crystal; space group; functional; predicted E_gap [eV]
Be6PuO12; R3; ML-HSE06 hybrid DFT; 2.53
Cs2BaHfO4; P21/m; ML-HSE06 hybrid DFT; 4.62